Estimates, from a fitted model

Columns: ML-estimated formation enthalpy [eV/atom]; ML-estimated volume modulus [GPa]; ML-estimated volume per atom [Å³]
KSbSe2O7, -1.37 29.5 15.49
RbGd(MoO4)2, -2.52 51 16.10
Ag6As11RhO22, -1.13 33.0 15.09
Si0.9Ge0.1O2, -3.02 45.1 12.76
Y2Cu17, -0.13 115 13.67
Na7NbO6, -2.07 59 13.44
LuFO, -4.18 147 12.65
KBr3, -1.05 9.4 33.5
KSe2, -0.73 15.3 31.2
Cs7AsSe6, -1.20 13.5 41.8
CePt3, -0.94 171 17.79
YMg3Sc, -0.14 48.3 24.7
AgP, -0.02 65 19.16
Mg3(PSe4)2, -0.79 33.4 24.7
Eu2S3, -2.18 81 22.3
Sr3Nb2Sn7, -0.48 57 27.0
Sm2Mn2O7, -2.89 198 11.45
indium trichloride, -1.40 13.4 26.5
Na2W(I2O7)2, -0.89 32.1 14.80
Ba0.3Ca0.7LiF2.8O0.1, -3.78 72 11.82
CdAgHO, -0.58 55 13.30
BeNi5, -0.17 191 10.29
Na2Se2O7, -1.23 30.7 14.05
V3S2O6, -1.99 43.4 13.53
NaAlH2CS5, -0.61 15.2 20.1
Al0.2Fe0.8S1.33, -0.72 86 16.95
Cd2PbS3, -0.64 52 23.2
KRbMnTlF7, -2.69 36.1 16.72
Li2Cr2O7, -1.90 31.1 12.54
KBi, -0.44 16.6 39.1
Ru0.95Rh0.05S1.95, -0.69 190 14.64
In3Sb2, -0.09 44.8 28.2